Estimates from a network trained on simulations for known or invented materials (not calculations)

compound  symmetry  system  functional  remark  result
Y5Al11  R-3, no. 148  -  ML-DFT-r2SCAN  -  estimated energy band gap 0.0 eV
1L tungsten disulfide/a-Tb0.9Ga0.1O1.5 interface  -  -  ML-r2SCAN with hybrid band edges  a learned potential made the glass; this method failed a lab check; 4f levels left out  electron tunneling barrier 2.8 eV
interface between VIr and β-Ga2O3(100)  -  -  ML-DFT-r2SCAN  -  interface energy 1.0 J/m^2
Sr6Co3Sb  P21/m  -  ML-DFT-r2SCAN  -  E_form -0.2 eV per atom
Cu2HgGeSe3S  Cm, no. 8  -  ML-DFT-r2SCAN  without LO-TO splitting  highest optical phonon frequency at Γ 334 cm^-1
V solute in Ru at 900 K  -  -  ML-DFT-r2SCAN  -  free energy of grain boundary segregation -0.2 eV
junction between germanium and Al0.9375Ga0.0625As0.875P0.125 on InP(001)  -  -  ML-HSE06+SOC  this method failed a lab check  band offset VBM(Ge) − VBM(Al0.9375Ga0.0625As0.875P0.125) 1.1 eV
Rb2SrBr4  Cmce, no. 64  -  ML-r2SCAN+D4  -  estimated energy band gap 4.8 eV
ScHf2B2  P4/mbm, no. 127  -  ML-DFT-r2SCAN  -  G 113 GPa
BaCaV3Rh6W3(11-20) surface  R3m, no. 160  -  ML-DFT-r2SCAN  -  vacuum work function 3.7 eV
CaLaCuO2(AlO3)  P4bm, no. 100  (100) surface  ML-DFT-r2SCAN  -  ionization potential 5.7 eV
SiGe/a-Tb0.6Sc0.4O1.5 interface  -  -  ML-r2SCAN with hybrid band edges  a learned potential made the glass; this method failed a lab check; 4f levels left out  electron tunneling barrier 2.1 eV
a-HfSiO4–largely disordered Zr3Cu interface, with 7 interfacial O atoms per nm²  -  -  ML-DFT-r2SCAN  a learned potential made the glass; this method failed a lab check  EWF 3.9 eV
Co2MnSi(111)/GST(0001) Schottky contact  -  -  ML-r2SCAN+rVV10 with HSE06 band edges  this method failed a lab check  φBn 0.0 eV
interface between tantalum digermanide and 3C-SiC(001)  -  -  ML-DFT-r2SCAN  -  interface energy 2.3 J/m^2
InAlS3  R3c, no. 161  -  ML-DFT-r2SCAN  -  isotopically pure average lattice thermal conductivity at 300 K (r2SCAN, BTE) 4 W/mK
Pd3GeAs(010) surface  Pmc21, no. 26  -  ML-DFT-r2SCAN  -  γ_surf 0.9 J/m^2
Ag3Mo on amorphous Al2O3 with 2 O/nm² between them  -  -  ML-DFT-r2SCAN  a learned potential made the glass; this method failed a lab check  EWF 4.7 eV
amorphous Ga55In36Si9 oxide  -  -  ML-r2SCAN+rVV10  a learned potential made the glass  per-atom formation energy -2.0 eV per atom
KCa4Ag7Ge4Se8S8  C2, no. 5  -  ML-DFT-HSE06  -  ε∞ 6.0
GeO2 (germanium dioxide)  P42/mnm, no. 136  Si substitutional on Ge  ML-DFT-HSE06  further charges may be stable  (+/0) defect level above the top of the valence band 0.1 eV
Nb2Se3(10-1)/cesium fluoride (110) Schottky contact  -  -  ML-r2SCAN+rVV10 with HSE06 band edges  this method failed a lab check  φBn 4.1 eV
rhenium(0001) on potassium bromide (001)  -  -  ML-r2SCAN+rVV10  this method failed a lab check  separation work 0.5 J/m^2
MnV5Cl12  P-3m1, no. 164  -  ML-r2SCAN+U+rVV10  -  CBM effective mass 8 m0
Zn3CuIrO6  C2/c  (110) surface, from the bulk band edges  ML-DFT-HSE06  -  ionization potential 5.9 eV
amorphous arsenic-tellurium (25 at.% As and 75 at.% Te)  -  -  ML-DFT-HSE06  a learned potential made the glass  estimated electronic gap not counting tail states 1.2 eV
MgSc2Se4  Pmma  -  ML-r2SCAN+rVV10  -  isotopically pure average lattice thermal conductivity at 300 K (r2SCAN, BTE) 6 W/mK
monoclinic alumina(100)/lanthanum oxychloride (001) interface  -  -  ML-r2SCAN+rVV10 with HSE06 band edges  -  band offset VBM(Al2O3) − VBM(LaOCl) 0.5 eV
amorphous Co0.72Ta0.21B0.07  -  -  ML-DFT-r2SCAN  a learned potential made the glass  per-atom formation energy 0.0 eV per atom
NpTlVO4  Pnma, no. 62  -  ML-r2SCAN+U  -  incompressibility 94 GPa
amorphous Si70Al30 oxynitride with 8% N  -  -  ML-r2SCAN+rVV10  a learned potential made the glass  E 91 GPa
Mg4Ge3Ni7  R3, no. 146  -  ML-DFT-r2SCAN  -  estimated energy band gap 0.0 eV